Surrogate-model predictions

## film of Ti9Se2 (100) on Al (100)
ML-estimated r²SCAN+rVV10 results
work of separation W_sep: 3.51 J/m^2

## Fm-3m Ag(100) on Pnma Ir2Si(001)
ML-estimated r²SCAN+rVV10 results
work of separation W_sep: 2.52 J/m^2

## Pbam Ca2SnO4(101) on Pm-3m TlBr(110)
ML-estimated r²SCAN+rVV10 results
work of separation W_sep: 0.73 J/m^2

## film of WB (001) on NdHg (100)
ML-estimated r²SCAN+rVV10 results
work of separation W_sep: 3.23 J/m^2

## Ca (111)/IrSi (011) (MnP structure) interface
ML-estimated r²SCAN+rVV10 results
remark: this method has passed no lab check, and failed one on pairs that react
work of separation W_sep: 2.72 J/m^2

## Pm-3m BaMoO3(110) on R-3m RbErS2(10-14)
ML-estimated r²SCAN+rVV10 results
remark: this method failed a lab check: work of separation
work of separation W_sep: 0.89 J/m^2

## film of V3B2 (100) on InGaAs2 (100) [zincblende (110)]
ML-estimated r²SCAN+rVV10 results
remark: this method failed a lab check: work of separation
work of separation W_sep: 3.03 J/m^2

## film of monoclinic MoO2 (10-1) on Sr4P2O (101)
ML-estimated r²SCAN+rVV10 results
remark: this method failed a lab check: work of separation
work of separation W_sep: 1.19 J/m^2

## film of ScB2 (11-20) on HgCdTe2 (100) [zincblende (110)]
ML-estimated r²SCAN+rVV10 results
remark: this method failed a lab check: work of separation
work of separation W_sep: 1.45 J/m^2

## film of AlB2 (0001) on K3Sb (10-10)
ML-estimated r²SCAN+rVV10 results
remark: this method failed a lab check: work of separation
work of separation W_sep: 0.75 J/m^2

## P63/mmc Dy(0001) on I4/mmm TiAl3(101)
ML-estimated r²SCAN+rVV10 results
work of separation W_sep: 2.86 J/m^2

## film of Sn (110) on WP2 (021)
ML-estimated r²SCAN+rVV10 results
work of separation W_sep: 1.35 J/m^2

## I4/mcm Ta2Si(101) on Fm-3m Co2MnSi(211)
ML-estimated r²SCAN+rVV10 results
work of separation W_sep: 4.23 J/m^2

## Fm-3m YP(100) on Pnma GeS(100)
ML-estimated r²SCAN+rVV10 results
remark: this method failed a lab check: work of separation
work of separation W_sep: 0.56 J/m^2

## film of ScS (100) on LuRh2 (111)
ML-estimated r²SCAN+rVV10 results
work of separation W_sep: 2.55 J/m^2

## film of CaWO4 (101) on MgO2H2 (0001)
ML-estimated r²SCAN+rVV10 results
work of separation W_sep: 0.67 J/m^2

## film of ZrB2 (10-11) on NbTe4 (100)
ML-estimated r²SCAN+rVV10 results
work of separation W_sep: 1.19 J/m^2

## film of FeNi3 (100) on Ba2ZnBi2 (010)
ML-estimated r²SCAN+rVV10 results
remark: this method failed a lab check: work of separation
work of separation W_sep: 1.69 J/m^2

## film of LaNbO4 (110) on Th3N4 (0001)
ML-estimated r²SCAN+rVV10 results
work of separation W_sep: 1.31 J/m^2

## Tl (0001)/TiSi2 (001) (C54 structure) interface
ML-estimated r²SCAN+rVV10 results
remark: this method has passed no lab check, and failed one on pairs that react
work of separation W_sep: 1.25 J/m^2

## I4/mcm Hf2Si(001) on Fm-3m BaS(100)
ML-estimated r²SCAN+rVV10 results
remark: this method failed a lab check: work of separation
work of separation W_sep: 1.28 J/m^2

## film of Fe2B (001) on ZnAl2S4 (100)
ML-estimated r²SCAN+rVV10 results
remark: this method failed a lab check: work of separation
work of separation W_sep: 2.21 J/m^2

## film of FeCo (110) on V3Ge (100)
ML-estimated r²SCAN+rVV10 results
work of separation W_sep: 4.29 J/m^2

## Sr (001)/SnO2-ended BaSnO3 (001) (cubic perovskite structure) interface
ML-estimated r²SCAN+rVV10 results
remark: this method failed a lab check: a work of adhesion's change between two substrates
work of separation W_sep: 2.66 J/m^2

## film of ZrRu (110) on ZrW2 (110)
ML-estimated r²SCAN+rVV10 results
work of separation W_sep: 4.72 J/m^2

## film of V3B4 (001) on Ag (100)
ML-estimated r²SCAN+rVV10 results
work of separation W_sep: 3.63 J/m^2

## film of Zr (0001) on InP (110)
ML-estimated r²SCAN+rVV10 results
remark: this method failed a lab check: work of separation
work of separation W_sep: 2.85 J/m^2

## film of Na (110) on KPrS2 (10-14)
ML-estimated r²SCAN+rVV10 results
remark: this method failed a lab check: work of separation
work of separation W_sep: 0.35 J/m^2

## film of Cr5B3 (101) on LaPb3 (100)
ML-estimated r²SCAN+rVV10 results
work of separation W_sep: 2.68 J/m^2

## film of hexagonal La (0001) on HfRu (100)
ML-estimated r²SCAN+rVV10 results
work of separation W_sep: 4.25 J/m^2

## film of SrHg (110) on Bi2SiO5 (110)
ML-estimated r²SCAN+rVV10 results
remark: this method failed a lab check: work of separation
work of separation W_sep: 2.04 J/m^2

## film of Rh (100) on LaOF (100)
ML-estimated r²SCAN+rVV10 results
remark: this method failed a lab check: work of separation
work of separation W_sep: 1.15 J/m^2